Surrogate-model predictions

Task: estimate the estimated r²SCAN+rVV10 result for Zr(0001) on top of HfSi₂(111) (remark: this method has passed no lab check, and failed one on pairs that react).
Answer: ideal work of separation 3.8 J/m²

Q: What does estimated r²SCAN+rVV10 give for orthorhombic BaZnF₄(010) covered by cubic Al(110) (remark: this method failed a lab check: work of separation)?
A: The ideal work of separation is 0.4 J/m².